The following values are all machine-learning estimates of the named functional's results, rather than calculations or measurements. Some random noise has been added.

Question: For Li at an interstitial site immediately neighbouring Pd on the Hf sublattice in HfO2 (P21/c), what is the neutral-pair binding energy in estimated HSE06? Answer: 5.6 eV.
For the segregation energy (final minus initial energy as the dopant leaves the semiconductor interior for the best interface site) for the Ti3Pt5/Si(110) heterointerface hosting interstitial Cu (remark: an idealized interface), the estimated r2SCAN value is -1.6 eV.
In the estimated r2SCAN description of the Ru_i defect at the plane of contact between Mo and Si(001) (remark: an idealized interface), the segregation energy (dopant energy at the best interface site minus that inside the semiconductor) is about -2.4 eV.
For reference, the estimated r2SCAN dopant segregation energy for the Al_Si substitutional defect at the interface of IrGe on Si(111) (remark: an idealized interface) is -1.3 eV.
In the case of S substituting for Si located at the SiGe(110)/W boundary (remark: an idealized interface), the interface segregation energy (referenced to the dopant inside the semiconductor, negative if the best interface site attracts it) from estimated r2SCAN is -2.2 eV.
Q: What is the estimated r2SCAN film-substrate work of separation (including relaxation, with the impurity remaining on the surface where it is more stable) for the CoAl(110)-on-MoB2(01-12) (rhombohedral MoB2 structure) interface carrying 0.42 ML of Cl (remark: not checked against measurements)? A: about 0.55 J/m2.
If you need the neutral-pair binding energy for a complex of substitutional Pd on the W site and the As_S substitutional defect at nearest-neighbour separation in monolayer WS2, estimated HSE06 gives about 1.3 eV.
For reference, the estimated HSE06 trap binding energy (last interstitial only, all species neutral, positive if trapped) for the C_i defect added to a vacancy decorated with two Te on adjacent substitutional sites in Ge (Fd-3m) is about 1.9 eV.
With exchange and correlation described by estimated HSE06, the full dissociation energy (cost of separating the cluster into a vacancy and individual dopants, all neutral) for a cluster of three N and one Se substituted next to a vacancy in silicon is 10.7 eV.
If estimated HSE06 is used for one Ba atom in place of a host La atom paired with a single Na interstitial at nearest-neighbour distance in rhombohedral LaAlO3, the resulting neutral-state binding energy is 4.9 eV.
Based on estimated HSE06, the pair binding energy (neutral charge states, negative if unbound) for the W_N substitutional defect paired with the Sn_N substitutional defect at nearest-neighbour distance in orthorhombic Si2N2O is estimated at 2.0 eV.
We report the estimated r2SCAN best-site segregation energy (interface minus semiconductor interior) for the Ru_i defect in the interfacial region of NbIr (relaxed from COD 2310164)/SiGe(001) (remark: an idealized interface) as -2.4 eV.
The estimated HSE06 data give the pair binding energy (energy of the isolated neutral defects minus that of the neutral pair) for a single N interstitial paired with substitutional Cr on the Zr site at nearest-neighbour distance in monoclinic ZrO2 as 1.9 eV.
System: the Tl(0001)/B-ended aluminium diboride-type TaB2(0001) interface with N at 9.4 atoms per nm² (remark: not checked against measurements); functional: estimated r2SCAN; impurity-modified work of separation: 0.63 J/m2.
Property: incremental interstitial binding energy; system: the complex formed when a single Zn interstitial joins the vacancy-dopant cluster B2V in Ge (Fd-3m) (remark: all defects neutral); estimated HSE06 value: 4.6 eV.
